{"compound": "Fe₂GeO₅", "space_group": "Cmc2₁", "system": "O vacancy, optimal growth conditions for forming the defect", "method": "ML-r2SCAN with HSE06 band edges", "remark": "further charges may be stable", "formation energy with the Fermi level at midgap [eV]": 0.8}
{"compound": "Ag2HgSiSe4", "space_group": "Pc", "system": "Ag on Hg's site, in the growth that favours it most", "method": "ML-r2SCAN with HSE06 band edges", "remark": "further charges may be stable", "formation energy with the Fermi level at midgap [eV]": 0.1}
{"compound": "ZnS", "space_group": "F-43m", "system": "Li on Zn's site, in the growth that favours it most", "method": "ML-r2SCAN with HSE06 band edges", "remark": "further charges may be stable", "formation energy with the Fermi level at midgap [eV]": -0.2}
{"compound": "B (boron)", "space_group": "Fd-3m", "system": "Cr substitutional, optimal growth conditions for forming the defect", "method": "ML-r2SCAN with HSE06 band edges", "remark": "further charges may be stable", "formation energy with the Fermi level at midgap [eV]": 4.5}
{"compound": "La2PdS5", "space_group": "P21/c", "system": "N on S's site, in the growth that favours it most", "method": "ML-r2SCAN with HSE06 band edges", "remark": "further charges may be stable", "formation energy with the Fermi level at midgap [eV]": 3.4}
{"compound": "ordered In₀.₅Al₀.₅Se", "space_group": "P-1", "system": "substitutional Cl on the Se site, optimal growth conditions for forming the defect", "method": "ML-r2SCAN+rVV10 with HSE06 band edges", "remark": "further charges may be stable", "formation energy with the Fermi level at midgap [eV]": 0.6}
{"compound": "MgAs₄", "space_group": "P4₁2₁2", "system": "substitutional Si on the As site, optimal growth conditions for forming the defect", "method": "ML-r2SCAN with HSE06 band edges", "remark": "further charges may be stable", "formation energy with the Fermi level at midgap [eV]": 0.7}
{"compound": "SrZr(PO₄)₂", "space_group": "P-1", "system": "substitutional Ce on the Sr site, optimal growth conditions for forming the defect", "method": "ML-r2SCAN with HSE06 band edges", "remark": "further charges may be stable", "formation energy with the Fermi level at midgap [eV]": 0.1}
{"compound": "ordered Ge₀.₁₈₇₅Si₀.₈₁₂₅", "space_group": "P1", "system": "substitutional Ir on the Ge site", "method": "an ML model of the study of a defect (r2SCAN, against HSE06's band edges)", "remark": "further charges may be stable", "defect formation energy E_f (EF at midgap, most favorable chemical potentials) [eV]": 2.5}
{"compound": "LaOF (lanthanum oxyfluoride)", "space_group": "R-3m", "system": "La vacancy, optimal growth conditions for forming the defect", "method": "ML-r2SCAN with HSE06 band edges", "remark": "further charges may be stable", "formation energy with the Fermi level at midgap [eV]": 1.9}
{"compound": "GaP (gallium(III) phosphide)", "space_group": "P6₃mc", "system": "substitutional Ce on the Ga site", "method": "an ML model of the study of a defect (r2SCAN, against HSE06's band edges)", "remark": "further charges may be stable", "defect formation energy E_f (EF at midgap, most favorable chemical potentials) [eV]": 3.0}
{"compound": "MgTi₂O₅ (magnesium dititanate)", "space_group": "Iba2", "system": "interstitial Mg, optimal growth conditions for forming the defect", "method": "ML-r2SCAN with HSE06 band edges", "remark": "further charges may be stable", "formation energy with the Fermi level at midgap [eV]": -1.8}